compound; symmetry; method; onset of direct absorption at 1 per μm [eV]
RbAuBrCl₂; C2/m; ML-r2SCAN+rVV10 shifted to the HSE06 gap; 1.2
NaSn₃P₃; Pmc2₁; ML-r2SCAN+rVV10 shifted to the HSE06 gap; 1.8
Ba₂ZnBiSb; P2₁/m; ML-r2SCAN+rVV10 shifted to the HSE06 gap; 0.9
CuMn₂V₃(PO₄)₆; P1; ML-r2SCAN+U shifted to the HSE06 gap; 2.3
KH₁₁C₁₆OF₃; P2₁/c; ML-r2SCAN+rVV10 shifted to the HSE06 gap; 2.1
LaSiF₆; Immm; ML-r2SCAN+U shifted to the HSE06 gap; 3.5
Al₂In₄Te₂Se₄S; P3m1; ML-r2SCAN+rVV10 shifted to the HSE06 gap; 1.7
K3Sr3Tl11At2Cl24; P1; ML-r2SCAN+rVV10 shifted to the HSE06 gap; 3.1
Li₂CaGeSe₄; Cm; ML-r2SCAN shifted to the HSE06 gap; 2.9
C₈H₁₂N₂NiO₄Se; P1̄; ML-r2SCAN+rVV10 shifted to the HSE06 gap; 4.4
C₁₀H₄CuBr₅O₂; P1̄; ML-r2SCAN+rVV10 shifted to the HSE06 gap; 2.8
Na₉Li₂Al₄InTe₁₃; P2₁; ML-r2SCAN+rVV10 shifted to the HSE06 gap; 2.7
CuNiMoF₆; P3̄1c; ML-r2SCAN+U shifted to the HSE06 gap; 2.6
KAgMgS₂; P2/c; ML-r2SCAN shifted to the HSE06 gap; 3.8
CsRbFe₃PdF₁₅; P3m1; ML-r2SCAN shifted to the HSE06 gap; 3.9
CaHg4F10; I4/m; ML-r2SCAN shifted to the HSE06 gap; 4.2